{"formula": "Fe11Ge4Rh4", "sg": "I-4m2", "xc": "ML-r²SCAN", "remark": "without LO-TO splitting", "highest-frequency Γ mode without LO–TO splitting [cm⁻¹]": 291}